Compound	Symmetry	Method	Remark	Highest phonon wavenumber at q = 0 (without LO–TO splitting) [cm-1]
Ba3Al2Sb4Se11S	C2/c, no. 15	ML-r2SCAN+rVV10	without LO-TO splitting	426
SrBeZn3Te5S3	P3_221, no. 154	ML-r2SCAN+rVV10	without LO-TO splitting	577